1. OsP2(010) in Pnnm, from the bulk band edges: ML-DFT-r2SCAN ionization energy 5.91 eV